Estimated by a model fitted to DFT

## TiSi₂ (010) [Cmcm]/cubic ScS (100) interface
ML-estimated r2SCAN+rVV10 results
interface separation energy: 2.82 J m⁻²

## rock-salt ThP (100)/cubic GaAs (100) interface
ML-estimated r2SCAN+rVV10 results
remark: this method failed a lab check: work of separation
interface separation energy: 1.62 J m⁻²

## rhombohedral Ba₃As₂O₈ (01-12)/tetragonal LaCuOS (102) interface
ML-estimated r2SCAN+rVV10 results
interface separation energy: 1 J m⁻²

## CsCl-type TlCl (110)/zinc-blende AlSb (110) interface
ML-estimated r2SCAN+rVV10 results
interface separation energy: 0.38 J m⁻²